Estimates, from a fitted model

For each compound: ML-estimated Young modulus [GPa]; ML-estimated bulk modulus B [GPa]
Ti2V8Li9N, 65, 57
HoTaB$_4$, 468, 240
Er$_{3.07}$Pt$_{1.93}$Ge$_4$ (Pnma), 126, 120
Ti$_{0.93}$In$_{0.07}$, 124, 110
N$_{0.8}$Rh$_{3.2}$, 258, 260
SrLa2Al2O7 (I4/mmm), 241, 160
ScFeN$_2$, 220, 180
YbGa$_3$C$_3$, 213, 140
Gd$_2$Er$_2$Lu$_2$Ge$_6$O$_{21}$, 146, 140
Pt$_{1.01}$Rh$_{2.99}$, 336, 270
Ho$_2$Ga$_2$Sn, 115, 78
Hf$_{0.53}$Ta$_{0.47}$C$_{0.94}$, 503, 290
Ni$_{12}$Mo, 232, 200
In$_9$H$_{11}$S$_2$O, 31.6, 22
Sm2MnC2O7, 113, 120
SrGd$_2$Au$_2$O$_7$, 135, 130
Ta0.85V0.15B2, 557, 310
Cr$_2$Mg$_{0.08}$Al$_{0.92}$C, 243, 150